Estimated by a model fitted to DFT

Within ML-predicted r2SCAN+rVV10, MgH$_{2}$(100) (P4$_{2}$/mnm) on top of AgBr(100) (Fm$\bar{3}$m) is found to have a work of separation W$_{sep}$ of 0.4 J/m^2.
CaGeN$_{2}$(001) (I$\bar{4}$2d) on top of XeF$_{2}$(101) (I4/mmm) was studied in ML-predicted r2SCAN+rVV10, where its work of separation W$_{sep}$ equals 1.3 J/m^2.
ZrN(100) (Fm$\bar{3}$m) on top of CuSe$_{2}$(001) (Pnnm) was studied in ML-predicted r2SCAN+rVV10, where its work of separation W$_{sep}$ equals 1.9 J/m^2.
RuAl(110) (Pm$\bar{3}$m) on top of LaLuO$_{3}$(100) (Pnma) was studied in ML-predicted r2SCAN+rVV10 (remark: this method failed a lab check: work of separation), where its work of separation W$_{sep}$ equals 1.7 J/m^2.
Within ML-predicted r2SCAN+rVV10, NiSi$_{2}$(111) (Fm$\bar{3}$m) on top of HfN(100) (Fm$\bar{3}$m) is found to have a work of separation W$_{sep}$ of 2.4 J/m^2.
Within ML-predicted r2SCAN+rVV10, MoO$_{2}$(101) (P4$_{2}$/mnm) on top of Pd$_{4}$S(100) (P$\bar{4}$2$_{1}$c) is found to have a work of separation W$_{sep}$ of 2.3 J/m^2.
Within ML-predicted r2SCAN+rVV10, RuAl(110)/LiNbO$_{3}$(11$\bar{2}$0) (lithium niobate structure) (remark: this method failed a lab check: a work of adhesion's change between two substrates) is found to have a work of separation W$_{sep}$ of 1.5 J/m^2.
Within ML-predicted r2SCAN+rVV10, Fd-3m LaRh2(110) on P4/nmm BaHBr(001) (remark: this method failed a lab check: work of separation) is found to have a work of separation W$_{sep}$ of 0.7 J/m^2.